Task: estimate the ML-r2SCAN+rVV10 result for NiPtTe3 (R-3m, rhombohedral).
Answer: transverse sound velocity 1.78 km s⁻¹

Task: estimate the ML-r2SCAN meta-GGA result for In4Ag2AuAl (R-3m, rhombohedral).
Answer: transverse sound velocity 1.25 km s⁻¹